# ML estimates for known or invented materials

Task: estimate the ML-r2SCAN+rVV10 result for the Ir (111)–BiOI monolayer interface.
Answer: unrelaxed work of adhesion 0.59 J/m^2

Task: estimate the ML-r2SCAN+rVV10 result for the Cu (111)–WS2 monolayer interface.
Answer: unrelaxed work of adhesion 0.83 J/m^2